α-In2Se3 monolayer (octahedral In down) supported on NbSe2 by ML-r2SCAN+rVV10 with HSE06 band edges (remark: this method failed a lab check) => n-type SBH 0.34 eV
α-In2Se3 monolayer (tetrahedral In down) supported on Ti3C2Cl2 by ML-r2SCAN+rVV10 with HSE06 band edges (remark: this method failed a lab check) => n-type SBH 0.59 eV
monolayer SnSe2 on CoSi2(111) by ML-r2SCAN+rVV10 with HSE06 band edges (remark: this method failed a lab check) => n-type SBH -0.02 eV
ZrS3 monolayer supported on Ru(10-11) by ML-r2SCAN+rVV10 with HSE06 band edges (remark: this method failed a lab check) => n-type SBH 0.12 eV